Surrogate-model predictions

alpha-Al2O3, substitutional N on the O site paired with one Sc atom in place of a host Al atom at nearest-neighbour distance / ML-estimated HSE06 / binding energy of the pair in charge state 0: 0.1 eV
Hf0.5Zr0.5O2 in hafnia's polar orthorhombic form, with Hf and Zr in alternate (001) planes, one In atom in place of a host Hf atom directly beside an empty O lattice site / ML-predicted HSE06 / binding energy when E_F lies at the host's own trapped hole's level: 0.49 eV
bixbyite Sc2O3, Ni on Sc moving with a neighbouring V_Sc in charge state -2 / estimated r2SCAN / migration energy: 2.39 eV
ZrSiO4 (space group I41/amd), Ag-on-Si substitution with a single Zn atom replacing Si as its nearest neighbour / surrogate HSE06 / binding energy (positive if they attract) (Ag_Si(-1) + Zn_Si(-1) → Ag_Si–Zn_Si(-2)): 0.42 eV
HfO2 (space group P21/c), mobile interstitial Pd carrying total charge +1, monoclinic / estimated r2SCAN / rate-limiting migration barrier: 2.87 eV
zinc-blende GaP (space group F-43m), F on P's site next to Mo on Ga's site / ML-predicted HSE06 / binding energy of the pair in charge state +3: -0.18 eV
monoclinic ZrO2, +6 state of interstitial Te / ML-estimated r2SCAN / long-range migration barrier: 2.65 eV
ZnSe (space group F-43m), Sc on the Zn site paired with a Zn vacancy [-1], zinc-blende / ML-predicted r2SCAN / diffusion barrier: 1.46 eV
4H-SiC, N on interstitial sites, q = +1 / ML-predicted HSE06 / activation energy for migration: 2.63 eV
wurtzite GaN (space group P63mc), Mo at a site normally held by Ga directly beside Ca on the Ga sublattice / ML-estimated HSE06 / stabilization energy of the pair in Ca_Ga(-1) + Mo_Ga(+2) → Ca_Ga–Mo_Ga(+1): 1.12 eV
h-BN, Si_B-Zr_B complex / ML-HSE06 / binding energy (positive if they attract) (between neutral defects): 1.61 eV
zinc-blende InP, Li replacing an In atom paired with a S_P substitution / ML-predicted HSE06 / binding energy with pair and constituents neutral: 2 eV